These calculated values have been blurred a little, so none is exact

Task: estimate the approximate HSE06 result for F on O's site next to a vacancy of Al in θ-Al2O3 [C2/m].
Answer: binding energy ((F_O-V_Al)^{-1} formed from F_O^{+1} + V_Al^{-2}, energy released on pairing) 2.08 eV

Q: What does approximate HSE06 give for the Y_Hf–Al_Hf center in ferroelectric orthorhombic hafnium dioxide?
A: The binding energy ((Al_Hf-Y_Hf)^{0} formed from Al_Hf^{0} + Y_Hf^{0}, energy released on pairing) is 1.37 eV.